Compound & Space group & Theory & κ_L (avg., isotopically pure, 300 K, r2SCAN-BTE) [W m⁻¹ K⁻¹] \\
\hline
LaAlP2 & R3m & ML-r2SCAN+rVV10 & 6.4 \\